Rough figures, taken from calculations and perturbed at random

According to approximate HSE06 hybrid DFT, the nitrogen-nitrogen pair (Nᵢ–Nᵢ) in aluminum nitride has an E_CBM - E(2+/1+) of 3.41 eV.

At the approximate HSE06 hybrid DFT level, the sulfur-nitrogen pair (S_O–Nᵢ) in m-hafnia (remark: S_O–N_i(-3) may not be converged; S_O–N_i can rearrange into a lower defect; N_i(-3) can rearrange into a lower defect; the host may rearrange around N_i(-3); N_i can rearrange into a lower defect; a level of S_O–N_i may be missing) shows an E_bind (S_O⁰ + Nᵢ³⁻ ⇌ (S_O-Nᵢ)³⁻, energy released on pairing) of 0.34 eV.

At the approximate HSE06 hybrid DFT level, the boron-hydrogen pair (B_Si–Hᵢ) in zinc-blende Si₀.₅Ge₀.₅ (compositionally ordered alloy) (remark: B_Si–H_i(0) can rearrange into a lower defect; B_Si(-1) can rearrange into a lower defect) shows an E_bind (neutral pair from neutral constituents, energy released on pairing) of 2.33 eV.

According to approximate HSE06 hybrid DFT, the carbon-lanthanum pair (CO–LaZr) in monoclinic zirconium dioxide (space group P2₁/c) (remark: the host may rearrange around C_O–La_Zr(+5); C_O–La_Zr(+5) may not be converged) has an E(5+/3+) - E_VBM of 2.46 eV.

According to approximate r2SCAN meta-GGA, interstitial gold diffusion in rutile titania (q=+3) (remark: The test that the top is a first-order saddle didn't settle) has a migration barrier along [0 0 1] of 0.83 eV.

At the approximate HSE06 hybrid DFT level, the calcium-hydrogen pair (Ca_Y–Hᵢ) in cubic yttria (space group Ia3̄) shows an E_bind (Ca_Y¹⁻ + Hᵢ¹⁻ ⇌ (Ca_Y-Hᵢ)²⁻, energy released on pairing) of -0.76 eV.

According to approximate HSE06 hybrid DFT, the arsenic-tin pair (AsC–SnC) in cubic diamond (carbon) (remark: As_C–Sn_C(0) may not be converged) has an E_bind (As_C⁰ + Sn_C⁰ ⇌ (As_C-Sn_C)⁰, energy released on pairing) of -2.47 eV.

According to approximate r2SCAN meta-GGA, interstitial silver diffusion in cuprite copper(I) oxide (q=0, unpaired electrons: 1) (remark: The search reached its limit of time before it had tried every likely hop, so a lower path is likelier than usual; The lowest form's or the saddle's largest moves, in the smaller cell and then in HSE06, add up to over 0.8 Å, so HSE06's value is less sure) has a ΔEm for 3D migration of 0.1 eV.

According to approximate HSE06 hybrid DFT, the hafnium-hydrogen pair (Hf_Al–Hᵢ) in θ-aluminum oxide has an E_bind (Hf_Al¹⁺ + Hᵢ¹⁻ ⇌ (Hf_Al-Hᵢ)⁰, energy released on pairing) of 1.39 eV.

According to approximate HSE06 hybrid DFT, the lithium-vacancy pair (LiZn–VZn) in zinc(II) oxide (remark: Li_Zn–v_Zn(+1) can rearrange into a lower defect; a level of Li_Zn(0) may be missing; Li_Zn probably holds its hole too weakly here) has an E_bind (Li_Zn⁰ + V_Zn¹⁺ ⇌ (Li_Zn-V_Zn)¹⁺, energy released on pairing) of 0.62 eV.

According to approximate HSE06 hybrid DFT, the silicon-titanium pair (SiN–TiSi) in beta-silicon nitride (remark: some electrons of Si_N–Ti_Si(-3) may be the host's own) has an E(2-/3-) - E_VBM of 5.33 eV.

According to approximate HSE06 hybrid DFT, La on Hf's site next to N on O's site in HfSiO4 (space group I41/amd) has an E_bind (La_Hf¹⁻ + N_O⁰ ⇌ (La_Hf-N_O)¹⁻, energy released on pairing) of -0.29 eV.

At the approximate HSE06 hybrid DFT level, the silver-vacancy pair (AgCd–VCd) in cadmium telluride (remark: Ag_Cd–v_Cd(-3) is lower with its parts further apart; Ag_Cd–v_Cd can rearrange into a lower defect) shows an E_bind (n-type limit, EF = Ec, energy released on pairing) of -0.07 eV.

According to approximate HSE06 hybrid DFT, the boron-oxygen pair (BC–OC) in 4H-silicon carbide has an E_bind (neutral pair from neutral constituents, energy released on pairing) of 2.11 eV.

According to approximate HSE06 hybrid DFT, the boron-phosphorus pair (BSi–PSi) in disilicon dinitride oxide (space group Cmc2₁) has an E(0/2-) - E_VBM of 5.08 eV.

At the approximate HSE06 hybrid DFT level, Hf on Si's site next to Hf on Si's site in alpha-quartz SiO2 (space group P3221) shows an E_bind (neutral pair from neutral constituents, energy released on pairing) of -0.15 eV.